Surrogate-model predictions (not calculations).

[ML-r2SCAN] Na₂O₆SnTe (space group P1, no. 1), at 300 K: κ_lat without phonon-isotope scattering = 5.1 W/m-K
[ML-r²SCAN+U] SrMgCoF₇ (strontium magnesium cobalt fluoride) (space group Pnma, no. 62), at 300 K: κ_lat without phonon-isotope scattering = 1.45 W/m-K
[ML-r2SCAN] sodium digermanate (space group P2₁/c, no. 14), at 300 K: κ_lat without phonon-isotope scattering = 2.92 W/m-K
[ML-r²SCAN+U] CuCr₅O₈ (copper chromium oxide) (space group F-43m, no. 216), at 300 K: κ_lat without phonon-isotope scattering = 8.4 W/m-K
[ML-r²SCAN+rVV10] PdS₂SeSi (space group C2/m, no. 12), at 300 K: κ_lat without phonon-isotope scattering = 14.2 W/m-K
[ML-r²SCAN+U] KSrAl₂(AsO₄)₃·2H₂O (space group C2/c, no. 15), at 300 K: κ_lat without phonon-isotope scattering = 2.13 W/m-K
[ML-r²SCAN+rVV10] Rb₄US₅ (rubidium uranium sulfide) (space group I4/m, no. 87): average lattice thermal conductivity κL at 300 K without isotope scattering (Boltzmann transport equation, r2SCAN) = 1.14 W/m-K
[ML-r²SCAN+rVV10] TmBiTe₃ (thulium bismuth telluride) (space group R-3m, no. 166): average lattice thermal conductivity κL at 300 K without isotope scattering (Boltzmann transport equation, r2SCAN) = 2.19 W/m-K
[ML-r2SCAN] RbKCdO₂ (rubidium potassium cadmium oxide) (space group I4mm, no. 107), at 300 K: κ_lat without phonon-isotope scattering = 1.56 W/m-K
[ML-r²SCAN+U] B₂FeO₄ (space group I-42d, no. 122), at 300 K: κ_lat without phonon-isotope scattering = 19.1 W/m-K
[ML-r²SCAN+U] AsIn₂MnO₈ (space group I-4m2, no. 119), at 300 K: κ_lat without phonon-isotope scattering = 5.0 W/m-K
[ML-r2SCAN] Ba₈Bi₁₅NbO₄₈ (barium bismuth niobium oxide) (space group P312, no. 149), at 300 K: κ_lat without phonon-isotope scattering = 2.59 W/m-K